Rough figures, taken from calculations and perturbed at random

At the approximate HSE06 level, C_O–V_O pair with charge -2 in Al2O3 (corundum) (remark: At the highest saddle the closed shell isn't the lowest electronic state) shows a migration barrier (in all three dimensions) of 5.02 eV.

According to approximate r2SCAN, vanadium migration by the interstitial mechanism in YOF in R-3m (rhombohedral, charge +2, unpaired electrons: 3) (remark: r2SCAN's barrier changed by +0.32 eV from the smaller supercell to the larger, so it may not be converged in the cell's size; In r2SCAN the search met a form with two or more host atoms on other elements' sites, 3.3 eV under the path's top) has a barrier to long-range migration in three dimensions of 4.3 eV.